Estimated by a model fitted to DFT

We ran estimated r2SCAN on diffusion of interstitial zirconium in 4H-silicon carbide (q=+2) and found that its migration barrier is 2.11 eV.
When Cu migration by the vacancy mechanism in HfO2 (P21/c) (monoclinic, on Hf's site, paired with a vacancy of Hf, charge -6) is calculated with ML-r2SCAN, the migration barrier is 2.4 eV.
We ran estimated HSE06 on diffusion of interstitial argon in tetragonal zirconium dioxide (q=0) and found that its migration barrier is 1.26 eV.